# Estimates from a network trained on simulations for possibly hypothetical materials

Q: What does ML-r2SCAN+rVV10 give for a neutral vacancy on the Cl sublattice in Sb₄AuCl₃ [R-3m] (Cl-rich)?
A: The ΔE_f is 2.27 eV.

Q: What does ML-GW (G₀W₀@r2SCAN) give for NdSbSiO6 [P312] (remark: 4f levels left out)?
A: The estimated bandgap is 6.71 eV.

Task: estimate the ML-HSE06 with spin–orbit coupling result for the interface of AlP₀.₈₇₅Sb₀.₁₂₅ with Al₀.₀₆₂₅Ga₀.₉₃₇₅As on a (110) GaAs substrate (remark: this method failed a lab check).
Answer: conduction-band offset (Al₀.₀₆₂₅Ga₀.₉₃₇₅As minus AlP₀.₈₇₅Sb₀.₁₂₅) 0.21 eV

Q: What does ML-r2SCAN give for RuIrTaTi [R-3m]?
A: The ω_p is 4.02 eV.